Machine-learning estimates, not calculations

[ML-predicted HSE06] 3C-SiC [F-43m], single Cl atom replacing C directly beside the S_C substitutional defect: binding energy (Fermi level at mid-gap) = -1.62 eV
[ML-HSE06] monoclinic HfO2, As_O-La_Hf complex: binding energy (positive if they attract) (As_O(+7) + La_Hf(-1) → As_O–La_Hf(+6)) = 1.85 eV